A fitted model's guesses for materials that may not exist (not calculations):

With ML-DFT (r2SCAN), we obtain for tristrontium silicate (R3m, No. 160) a mean longitudinal polar phonon of 51 meV.